Neural-network predictions for real and hypothetical materials:

With ML-r2SCAN+rVV10 with HSE06 band edges, we obtain for orthorhombic Ca3VN3(001) on top of tetragonal CdSnAs2(101) a valence-band offset (film minus the substrate) of -0.52 eV.
With ML-r2SCAN+rVV10 with HSE06 band edges, we obtain for 6H SiC(0001)B on I-42d AgAlTe2(110) a valence-band offset (film minus the substrate) of -0.87 eV.
Calculations on rhombohedral CdCN2(01-12) on top of orthorhombic InS(010) with ML-r2SCAN+rVV10 with HSE06 band edges yield a valence-band offset (film minus the substrate) of -0.30 eV.
Calculations on tetragonal CdZnTe2(100) [zincblende (110)] on top of zircon-type HfSiO4(100) with ML-r2SCAN+rVV10 with HSE06 band edges yield a valence-band offset (film minus the substrate) of 3.89 eV.
With ML-r2SCAN+rVV10 with HSE06 band edges, we obtain for Fddd RuAl2(001) on P3221 SiO2(10-10), fit 2 a valence-band offset (film minus the substrate) of 4.86 eV.
With ML-r2SCAN+rVV10 with HSE06 band edges, we obtain for I4/mcm SrS2(112) on P63mc CdSe(10-10) a valence-band offset (film minus the substrate) of 0.71 eV.
With ML-r2SCAN+rVV10 with HSE06 band edges, we obtain for tetragonal Tb2O2Te(103) on top of tetragonal CaO2(001) (remark: 4f levels left out) a valence-band offset (film minus the substrate) of 2.53 eV.
Calculations on SnSe(010) (Cmcm) on top of trigonal CdAs2O6(10-10) with ML-r2SCAN+rVV10 with HSE06 band edges yield a valence-band offset (film minus the substrate) of 4.31 eV.
With ML-r2SCAN+rVV10 with HSE06 band edges, we obtain for hexagonal BeO(11-20) on top of cubic NaBr(100) a valence-band offset (film minus the substrate) of -1.59 eV.
With ML-r2SCAN+rVV10 with HSE06 band edges, we obtain for wurtzite-derived Mg2PN3(100) on top of TiO2(101) (I4_1/amd) a valence-band offset (film minus the substrate) of 2.39 eV.
With ML-r2SCAN+rVV10 with HSE06 band edges, we obtain for monoclinic HfO2(10-1) on top of pyrochlore Ca2Ta2O7(110), fit 2 a valence-band offset (film minus the substrate) of -1.12 eV.
With ML-r2SCAN+rVV10 with HSE06 band edges, we obtain for Fd-3m C(110) on Fm-3m BaSe(100) a valence-band offset (film minus the substrate) of -0.40 eV.
With ML-r2SCAN+rVV10 with HSE06 band edges, we obtain for hexagonal CdSe(10-10) on top of orthorhombic AlGaN2(010) [wurtzite (10-10)], fit 4 a valence-band offset (film minus the substrate) of 1.01 eV.
Calculations on cubic RuSi(110) on top of orthorhombic Cs2Se3(010) with ML-r2SCAN+rVV10 with HSE06 band edges yield a valence-band offset (film minus the substrate) of 0.95 eV.
Calculations on sulvanite-type Cu3VSe4(110) on top of hexagonal MoSe2(0001) with ML-r2SCAN+rVV10 with HSE06 band edges yield a valence-band offset (film minus the substrate) of 0.63 eV.
Calculations on tetragonal Tb2O2Te(103) on top of cubic ZnSe(110) with ML-r2SCAN+rVV10 with HSE06 band edges (remark: 4f levels left out) yield a valence-band offset (film minus the substrate) of 0.69 eV.
Calculations on GaNbO3(021) (C2/m) on top of monoclinic As2Te3(201) with ML-r2SCAN+rVV10 with HSE06 band edges yield a valence-band offset (film minus the substrate) of -0.81 eV.
Calculations on cubic InAs(110) on top of wurtzite-derived Mg2PN3(100) with ML-r2SCAN+rVV10 with HSE06 band edges yield a valence-band offset (film minus the substrate) of 0.70 eV.
With ML-r2SCAN+rVV10 with HSE06 band edges, we obtain for orthorhombic SrSnO3(010) on top of cubic Si(110) a valence-band offset (film minus the substrate) of -2.83 eV.
Calculations on hexagonal InN(0001)A on top of trigonal HfS2(0001) with ML-r2SCAN+rVV10 with HSE06 band edges yield a valence-band offset (film minus the substrate) of -0.57 eV.
With ML-r2SCAN+rVV10 with HSE06 band edges, we obtain for Pbcn CaB2O4(001) on Pmn21 Cu2CdSiSe4(110) a valence-band offset (film minus the substrate) of -2.62 eV.
With ML-r2SCAN+rVV10 with HSE06 band edges, we obtain for chalcopyrite MgGeP2(110) on top of cubic La2Hf2O7(110) a valence-band offset (film minus the substrate) of 2.62 eV.
With ML-r2SCAN+rVV10 with HSE06 band edges, we obtain for tetragonal ZrO2(001) on top of tetragonal Cs2HgO2(001) a valence-band offset (film minus the substrate) of -4.39 eV.
Calculations on tetragonal PrSF(001) on top of orthorhombic SiS2(110) with ML-r2SCAN+rVV10 with HSE06 band edges (remark: 4f levels left out) yield a valence-band offset (film minus the substrate) of 0.20 eV.
With ML-r2SCAN+rVV10 with HSE06 band edges, we obtain for zinc-blende AlSb(110) on top of orthorhombic PtO2(010) a valence-band offset (film minus the substrate) of 0.96 eV.
Calculations on 4H SiC(10-10) on top of rhombohedral Sb2Te3(0001) with ML-r2SCAN+rVV10 with HSE06 band edges yield a valence-band offset (film minus the substrate) of -1.36 eV.
With ML-r2SCAN+rVV10 with HSE06 band edges, we obtain for rock-salt KF(100) on top of orthorhombic Ag2GeS3(100) a valence-band offset (film minus the substrate) of -2.56 eV.
With ML-r2SCAN+rVV10 with HSE06 band edges, we obtain for rhombohedral GaF3(10-14) on top of tetragonal SrHBr(001) a valence-band offset (film minus the substrate) of -5.23 eV.
With ML-r2SCAN+rVV10 with HSE06 band edges, we obtain for orthorhombic AlInN2(010) [wurtzite (10-10)] on top of monoclinic BiVO4(11-1), fit 3 a valence-band offset (film minus the substrate) of 0.56 eV.
Calculations on trigonal Er2O2Se(01-11) on top of rhombohedral AlF3(10-14) with ML-r2SCAN+rVV10 with HSE06 band edges (remark: 4f levels left out) yield a valence-band offset (film minus the substrate) of 6.08 eV.
Calculations on tetragonal BiOF(001) on top of zinc-blende ZnTe(110) with ML-r2SCAN+rVV10 with HSE06 band edges yield a valence-band offset (film minus the substrate) of -3.13 eV.
With ML-r2SCAN+rVV10 with HSE06 band edges, we obtain for cubic RbCaF3(100) on top of trigonal ThCu2P2(10-11) a valence-band offset (film minus the substrate) of -5.94 eV.